Surrogate-model predictions

Crystal	Symmetry	Case	Theory	Remark	Result
monoclinic HfO2	P21/c	Li_i interstitial beside Re in place of one Hf atom	ML-HSE06	-	binding energy (attraction positive) for Re_Hf(-2) + Li_i(0) → Re_Hf–Li_i(-2) 1.16 eV
4H-SiC	-	Ta in place of one C atom beside an As_Si substitution	ML-HSE06	shallow levels aren't counted	energy of the +1/0 transition above the valence band top 2.36 eV